Estimates, from a fitted model

# ML-estimated incompressibility [GPa]; ML-estimated Debye temperature [K]
nickel chromium oxide Ni2Cr3O: 180, 450
RbFeB4O6F3: 58, 440
MnTl2Sb3O11: 117, 340
NiFeTi0.99Mo0.01Sn: 152, 340
Hg2.95Mg0.05Sb0.995Bi0.995Te0.01 (space group #164): 40.5, 100
cadmium beryllium telluride Cd0.94Be0.06Te: 42.9, 160
yttrium carbide Y4C3: 87, 330
Co2ZnS4: 106, 400
Ce0.6La0.4Os2Al9.74: 121, 390
ErInS3: 63, 240
vanadium nitride V4N5: 252, 760
Gd0.8Nd0.2Sc: 44.5, 220
Fe(BrO3)3: 33.0, 270
BaRuF6: 43.2, 280
cesium potassium tin fluoride CsKSnF6: 21.6, 210
Ba3BN3: 49.7, 210